| formula | method | remark | per-atom formation energy [eV atom⁻¹] |
|---|---|---|---|
| amorphous S-Si-Al-Te (29 at.% Si, 20 at.% Al and 9 at.% Te, balance S) | ML-r2SCAN+rVV10 | a learned potential made the glass | -0.72 |
| amorphous Fe-Si-Al-B (32 at.% Si, 15 at.% Al and 6 at.% B, balance Fe) | ML-r²SCAN | a learned potential made the glass | -0.05 |
| amorphous Mo85Zr15 oxide | ML-r2SCAN+rVV10 | a learned potential made the glass | -2.44 |
| amorphous W75Si12Sn11Hf2 oxide | ML-r2SCAN+rVV10 | a learned potential made the glass | -2.27 |
| amorphous GeSiON (25.2 at.% Ge, 9.8 at.% Si, 55.3 at.% O and 9.8 at.% N) | ML-r2SCAN+rVV10 | a learned potential made the glass | -1.81 |
| amorphous FeWP (atomic ratio Fe:W:P = 80:10:10) | ML-r²SCAN | a learned potential made the glass | 0.09 |
| amorphous Au68B24P8 | ML-r²SCAN | a learned potential made the glass | 0.03 |
| amorphous tantalum zirconium titanium oxide (Zr/(Ta+Zr+Ti) = 0.21, Ti/(Ta+Zr+Ti) = 0.17) | ML-r2SCAN+rVV10 | a learned potential made the glass | -3.20 |
| amorphous Sr83Sn10In7 oxide | ML-r2SCAN+rVV10 | a learned potential made the glass | -2.74 |
| amorphous Se-Ge-Sb (21 at.% Ge and 21 at.% Sb, balance Se) | ML-r2SCAN+rVV10 | a learned potential made the glass | -0.17 |
| amorphous Al36Ti34Nb30 oxide | ML-r2SCAN+rVV10 | a learned potential made the glass | -3.11 |
| amorphous Si-H-O (29 at.% H and 6 at.% O, balance Si, density 2.523 g/cm³) | ML-r2SCAN+rVV10 | a learned potential made the glass | 0.01 |
| amorphous Se-Sb-Ge-In (21 at.% Sb, 7 at.% Ge and 6 at.% In, balance Se) | ML-r2SCAN+rVV10 | a learned potential made the glass | -0.21 |
| amorphous Si68Mg16Ni16 oxide | ML-r2SCAN+rVV10 | a learned potential made the glass | -2.83 |
| amorphous indium zinc titanium oxide (In0.89Zn0.07Ti0.04O1.485) | ML-r2SCAN+rVV10 | a learned potential made the glass | -1.84 |
| amorphous Se-Mg-S (8 at.% Mg and 5 at.% S, balance Se) | ML-r2SCAN+rVV10 | a learned potential made the glass | -0.05 |
| amorphous Ni-B (45 at.% B, balance Ni) | ML-r²SCAN | a learned potential made the glass | -0.14 |
| amorphous Lu-Al-O (cation ratio Lu:Al = 89:11) | ML-r2SCAN+rVV10 | a learned potential made the glass | -3.65 |
| amorphous Te-As (6 at.% As, balance Te) | ML-r2SCAN+rVV10 | a learned potential made the glass | 0.14 |
| amorphous Sn56Y20In16Sb8 oxide | ML-r2SCAN+rVV10 | a learned potential made the glass | -2.13 |
| amorphous Fe-Te-Se (38 at.% Te and 12 at.% Se, balance Fe) | ML-r2SCAN+rVV10 | a learned potential made the glass | -0.05 |
| amorphous zinc bismuth germanium oxide (Bi/(Zn+Bi+Ge) = 0.41, Ge/(Zn+Bi+Ge) = 0.11) | ML-r2SCAN+rVV10 | a learned potential made the glass | -1.47 |
| amorphous Te-Mg (13 at.% Mg, balance Te) | ML-r2SCAN+rVV10 | a learned potential made the glass | -0.06 |
| amorphous O-B-Si (28 at.% B and 8 at.% Si, balance O, density 2.945 g/cm³) | ML-r2SCAN+rVV10 | a learned potential made the glass | -1.98 |
| amorphous Ge63Sn15S9Te13 | ML-r2SCAN+rVV10 | a learned potential made the glass | 0.05 |
| amorphous yttrium zirconium oxide (Zr/(Y+Zr) = 0.41) | ML-r2SCAN+rVV10 | a learned potential made the glass | -3.77 |
| amorphous Y68Ta29Al3 oxide | ML-r2SCAN+rVV10 | a learned potential made the glass | -3.62 |
| amorphous Se-Si-Te-Ge (24 at.% Si, 19 at.% Te and 5 at.% Ge, balance Se) | ML-r2SCAN+rVV10 | a learned potential made the glass | -0.26 |
| amorphous Si67Al25Ni8 oxide | ML-r2SCAN+rVV10 | a learned potential made the glass | -2.94 |
| amorphous Al-Co-B (28 at.% Co and 15 at.% B, balance Al) | ML-r²SCAN | a learned potential made the glass | -0.12 |
| amorphous Fe-Nb-Si-Ti (27 at.% Nb, 10 at.% Si and 6 at.% Ti, balance Fe) | ML-r²SCAN | a learned potential made the glass | 0.00 |
| amorphous Te-Ge-As-Se (31 at.% Ge, 21 at.% As and 14 at.% Se, balance Te) | ML-r2SCAN+rVV10 | a learned potential made the glass | 0.03 |